Q: What does ML-DFT (r2SCAN) give for the (100) facet of cubic YInTa$_{4}$ in F$\bar{4}$3m?
A: The surface energy γ is 1.9 J m⁻².

Task: estimate the ML-DFT-PBEsol result for the (101) facet of tetragonal Sn$_{4}$Sb$_{3}$Tl in I4/mmm.
Answer: surface energy γ 0.5 J m⁻²

Q: What does ML-DFT-PBEsol give for the (11$\bar{1}$) facet of monoclinic Lu$_{4}$B$_{3}$C$_{4}$ in C2/m?
A: The surface energy γ is 1.8 J m⁻².

Task: estimate the ML-r2SCAN+rVV10 result for the (001) facet of orthorhombic CaIn$_{4}$Te$_{3}$ in Pmn2$_{1}$.
Answer: surface energy γ 0.3 J m⁻²